ML-r2SCAN predicts that HfCr2Ir in F-43m has a wavelength of the dip in R(λ) of 453 nm. ML-r2SCAN gives Pt2Ni3 in C2/m a wavelength of the dip in R(λ) of 508 nm.